{"compound": "2L-Ti2PSe2", "method": "ML-r²SCAN+rVV10", "remark": "this method failed a lab check", "energy per unit area required to separate the layers [J m⁻²]": 0.374}
{"compound": "CaSnO3(0001) (R-3)/AlGaN2(100) (Pmc21) [wurtzite (11-20)] heterostructure", "method": "ML-r²SCAN+rVV10 with HSE06 band edges", "band offset VBM(CaSnO3) − VBM(AlGaN2) [eV]": -2.25}